ML estimates for materials that may not exist (not simulated directly).

Calculations on Dy2B4O9 (P-1) with ML-DFT (r2SCAN) (remark: 4f levels left out) yield an estimated band gap of 6.2 eV.

Calculations on the point defect Ba_Ag in AgGa2AsSe2 (I-4m2) with ML-r²SCAN+rVV10 with HSE06 band edges (remark: further charges may be stable) yield a transition level above valence band (+1/0) of 0.9 eV.

Calculations on Si(111) contacted by NbH2, with Ca segregated at the interface with ML-DFT (r2SCAN) yield an interface energy of 0.5 J/m².

Calculations on HgBe4Te5 (mercury beryllium telluride) (I-4m2) with ML-GW (G₀W₀@r²SCAN) yield an estimated band gap of 2.3 eV.

With ML-HSE06 + SOC, we obtain for In0.5625Al0.4375As0.3125Sb0.6875/In0.4375Ga0.5625As0.75Sb0.25 on AlSb(001) (remark: this method failed a lab check) an electron barrier from the first layer into the second of -0.8 eV.

With ML-r²SCANh, we obtain for K2NaAlGa2Ge3O12 (Pca21) an estimated band gap of 5.0 eV.

With ML-r²SCAN+rVV10, we obtain for a film of rock-salt KF(100) on orthorhombic Ba2ZnBi2(010) (remark: this method failed a lab check) a work of separation of 0.4 J/m².

Calculations on the (10-1) surface of LiSrBO3 (P21/c) (from the bulk band edges) with ML-DFT (r2SCAN) yield an ionization energy of 5.2 eV.

Calculations on the Y-Ag-Ir-Pd compound Y5AgIr2Pd (P2/m) with ML-DFT (r2SCAN) yield a formation energy of -0.7 eV/atom.

Calculations on the (101) surface plane of Rb-Au compound Rb2Au3 (Immm) with ML-DFT (r2SCAN) yield a surface energy of 0.3 J/m2.

Calculations on Se38Te32Sb24As6 glass with ML-r²SCAN+D3 (remark: a learned potential made the glass) yield a formation energy of 0.0 eV/atom.

With ML-DFT (r2SCAN), we obtain for amorphous SiO2/HfO2 with an oxide layer of 75% Ba and 25% Li (remark: a learned potential made the glass; this method failed a lab check; the HfO2 is largely crystalline) a threshold shift of -1.30 V.

With ML-DFT (r2SCAN), we obtain for amorphous SiO2/HfO2 with a mixed-oxide dipole layer (50% Tm, 50% Mo) (remark: a learned potential made the glass; this method failed a lab check; the HfO2 is largely crystalline) a threshold shift of -0.14 V.

Calculations on the (312) surface plane of La-Cu-Zn-Sn compound La3CuZn2Sn3 (Cmcm) with ML-DFT (LDA) yield a surface energy of 1.1 J/m2.

With ML-DFT (r2SCAN), we obtain for the (10-10) surface plane of Sr5Nb4O15 (strontium niobium oxide) (P-3m1) (from the bulk band edges) an ionization energy of 6.1 eV.

With ML-r²SCAN with HSE06 band edges, we obtain for GaN(000-1) contacted by YSb (remark: this method failed a lab check) an electron barrier of 0.5 eV.

With ML-r²SCAN+rVV10 with HSE06 band edges, we obtain for AgMg(110) on MgTiO3(10−14) (ilmenite structure) an electron barrier of 0.8 eV.

With an ML model of the study of a defect (r²SCAN+rVV10, against HSE06's band edges), we obtain for the point defect H_i in ordered Mg0.75Cd0.25Te (P-43m) (remark: further charges may be stable) a defect's formation energy in mid-gap, under the growth that favours it of 2.0 eV.

With ML-DFT (r2SCAN), we obtain for Co3Al2Si (cobalt aluminum silicide) (P4/mmm) a formation energy of -0.5 eV/atom.

Calculations on Rb2Cr2PuSe6 (rubidium chromium plutonium selenide) (C2/m) with ML-DFT (r2SCAN) yield a mean electron effective mass of 5 m_e.

With ML-HSE06 + SOC, we obtain for the In0.0625Al0.625Ga0.3125As–Al0.9375Ga0.0625As0.25Sb0.75 heterointerface (substrate: Zn0.375Cd0.625Se(001)) (remark: this method failed a lab check) a hole barrier from the first layer into the second of -0.5 eV.

Calculations on ordered CaSn1.5Ge0.5Te9 (Cc) with ML-r²SCAN+rVV10 yield a hole mass of 1.0 m_e.

Calculations on Se88Sb7Sn5 glass with ML-r²SCAN+rVV10 (remark: a learned potential made the glass) yield a formation energy of 0.0 eV/atom.

With ML-DFT (r2SCAN), we obtain for crystalline VW in contact with amorphous Al2O3, with 2 interfacial O atoms per nm² (remark: a learned potential made the glass; this method failed a lab check) an effective work function of 4.2 eV.